ML-r2SCAN+rVV10 predicts that amorphous Co50Al35Zr15 oxide (remark: a learned potential made the glass) has a mass per unit volume of 4.70 g cm⁻³.
ML-r2SCAN+rVV10 gives a-AlSiPZnOx (Al:Si:P:Zn = 43:40:13:4) (remark: a learned potential made the glass) a mass per unit volume of 2.58 g cm⁻³.
ML-r2SCAN+rVV10 predicts that a-Si–P–Te–Se (11 at.% Si, 4 at.% P, 66 at.% Te and 19 at.% Se) (remark: a learned potential made the glass) has a mass per unit volume of 4.97 g cm⁻³.
ML-r2SCAN+rVV10 gives amorphous Si34S43Te23 (remark: a learned potential made the glass) a mass per unit volume of 2.77 g cm⁻³.
ML-r²SCAN gives amorphous Ni91Zr9 (remark: a learned potential made the glass) a mass per unit volume of 8.82 g cm⁻³.
ML-r2SCAN+rVV10 gives a-ZrHfTaOx (Zr:Hf:Ta = 53:24:23) (remark: a learned potential made the glass) a mass per unit volume of 7.10 g cm⁻³.
ML-r²SCAN predicts that amorphous Zr61P19Si15B5 (remark: a learned potential made the glass) has a mass per unit volume of 5.79 g cm⁻³.
ML-r2SCAN+rVV10 predicts that a-AsSe (atomic ratio As:Se = 40:60) (remark: a learned potential made the glass) has a mass per unit volume of 4.41 g cm⁻³.
ML-r2SCAN+rVV10 predicts that a-GeNbBiOx (Ge:Nb:Bi = 72:22:6) (remark: a learned potential made the glass) has a mass per unit volume of 4.03 g cm⁻³.
ML-r2SCAN+rVV10 predicts that a-Al-Si-Ca-O-N (cation ratio Al:Si:Ca = 66:29:5, N/(N+O) = 0.49) (remark: a learned potential made the glass) has a mass per unit volume of 3.03 g cm⁻³.
ML-r2SCAN+rVV10 gives a-YNbGeOx (Y:Nb:Ge = 52:43:5) (remark: a learned potential made the glass) a mass per unit volume of 5.08 g cm⁻³.
ML-r2SCAN+rVV10 predicts that a-InSiSnOx (In:Si:Sn = 55:31:14) (remark: a learned potential made the glass) has a mass per unit volume of 5.45 g cm⁻³.